Machine-learning estimates for materials that may not exist:

We ran ML-r2SCAN+rVV10 with HSE06 band edges on monolayer WSSe (Se side down) on Sn(100) (remark: this method failed a lab check) and found that its electron barrier is 1.04 eV.
When CaNdAlO4 (I4mm) is calculated with ML-HSE, the static dielectric constant is 21.1.
We ran ML-r²SCAN on cubic Ni2BGe (Fm-3m) (remark: without LO-TO splitting) and found that its highest zone-center phonon is 507 cm-1.
We ran ML-r²SCAN on a dilute Ga solute in Ni (Im-3m) and found that its heat of solution from its element is -1.00 eV.